Estimated by a model fitted to DFT

1. B1 MgO, one Ga atom in place of a host Mg atom in the first coordination shell of C at a site normally held by O: ML-HSE06 (remark: shallow levels aren't counted) distance of the +3/+1 level below the conduction band 4.74 eV
2. c-In2O3, F on O's site next to P on O's site: ML-predicted HSE06 (remark: shallow levels aren't counted) transition level below conduction band (+4/+2) 1.2 eV
3. β-Ga2O3, nearest-neighbour pair of K substituting for Ga and Hf on the Ga sublattice: ML-estimated HSE06 (remark: shallow levels aren't counted) +1/0 level below the conduction band minimum 3.07 eV
4. α-Al2O3, Cd at a site normally held by Al as a nearest neighbour of a single Y atom replacing Al: ML-estimated HSE06 (remark: shallow levels aren't counted) +1/0 level below the conduction band minimum 7.52 eV
5. HfZrO4 (Pc), Se on O's site next to Zn on Zr's site, an ordered alloy: ML-HSE06 (remark: shallow levels aren't counted) E_C − ε(+4/+2) 4.14 eV
6. α-quartz SiO2, one Cu atom in an interstitial position in the first coordination shell of a single Si vacancy: surrogate HSE06 (remark: shallow levels aren't counted) E_C − ε(-1/-2) 2.76 eV
7. 4H-SiC, one Mg atom in place of a host Si atom as a nearest neighbour of substitutional Sn on the Si site: ML-HSE06 (remark: shallow levels aren't counted) +1/0 level below the conduction band minimum 2.87 eV
8. wurtzite ZnO, complex of a single C atom replacing O and S substituting for O at nearest-neighbour separation: ML-predicted HSE06 (remark: shallow levels aren't counted) distance of the +2/+1 level below the conduction band 1.53 eV
9. zinc-blende GaP (F-43m), Se in place of one P atom next to the P vacancy: surrogate HSE06 (remark: shallow levels aren't counted) +2/0 level below the conduction band minimum 1.45 eV
10. wurtzite AlN, substitutional Li on the Al sublattice next to a Mn atom occupying an Al site: surrogate HSE06 (remark: shallow levels aren't counted) charge transition level (-1/-2) below the conduction band minimum 3.18 eV